orthorhombic U<sub>7</sub>Al<sub>3</sub> intermetallic (Pbcm, no. 57) by ML-r2SCAN → reflectance (450 nm) 65 %
orthorhombic barium gold tin sulfide (BaAu<sub>2</sub>SnS<sub>4</sub>) (C222<sub>1</sub>, no. 20) by ML-r2SCAN → strongest infrared line 293 cm-1
orthorhombic Ba<sub>4</sub>Se<sub>3</sub>Te (Cmmm, no. 65) by ML-r2SCAN with spin–orbit coupling → conduction spin splitting 0 meV
hexagonal yttrium iridium boride (YIr<sub>3</sub>B<sub>4</sub>) (P6<sub>3</sub>/m, no. 176) by ML-r2SCAN → daylight through a 10 nm film 20 %
monoclinic Ta<sub>2</sub>Ga<sub>2</sub>Zn<sub>3</sub>RaO<sub>12</sub> (P2<sub>1</sub>/c, no. 14) by ML-r2SCAN shifted to the HSE06 gap → onset of direct absorption at 1 per μm 5.1 eV
Ho2ZnS4 (Pnma) by ML-r2SCAN → vibrational free energy (600 K) -148 meV/atom
orthorhombic MoBi<sub>2</sub>Co<sub>2</sub>NbO<sub>12</sub> (Imm2, no. 44) by ML-r2SCAN+U → vibrational free energy (1000 K) -228 meV/atom
SrZr8U3Pa9O27 (P4/mmm) by ML-r2SCAN → interband ε2 (1.5 eV) 10
orthorhombic Rb<sub>4</sub>La<sub>2</sub>PbSn intermetallic (Amm2, no. 38) by ML-r2SCAN shifted to the HSE06 gap → efficiency of an ideal solar cell 0.5 μm thick by direct absorption 11 %
triclinic Zn<sub>10</sub>H<sub>17</sub>Fe<sub>3</sub>O<sub>5</sub> (P-1, no. 2) by ML-HSE06 → predicted band gap with spin-orbit coupling 1.8 eV
monoclinic HfSeS (P2<sub>1</sub>/m, no. 11) by ML-r2SCAN+rVV10 → highest phonon frequency 323 cm-1
orthorhombic TiOInGa (Pmmm, no. 47) by ML-r2SCAN → volume 16 Å³ per atom